Surrogate-model predictions for known or invented materials

compound & theory & density (d) [g/cm3] \\
\hline
amorphous Si93Mg7 oxynitride with 15% N & an ML model of a learned potential & 2.40 \\